Estimates, from a fitted model

For each compound: ML-estimated total thermal conductivity [W/m·K]; ML-estimated melting point [kelvins]
Cs₂ZrTeO₆: 3.43 1736
Hg₂NF (space group Fm3̄m): 1.59 762
LiAgO: 2.94 1053
GePbO₂: 2.68 1106
Cd₀.₈₆Mn₀.₁₄Te: 1.66 1174
Cu₃Rb₂Se₄: 2.23 931
TbB₃Sb₆O₁₅: 1.66 1147
Nb₂PdS₆: 13.0 1448
Ge₂ZnS₅: 2.79 989
GdKS₃Zn: 1.49 1475
PdS₆Ti₂ (space group C2/m): 9.7 1246
Fe4TeSb12: 2.02 1102
Na₉TlS₅: 1.75 1134
YI₃O₉: 1.30 869
EuAg2SnSe4: 0.53 1103
Bi₀.₁Tl₁.₉O: 0.87 769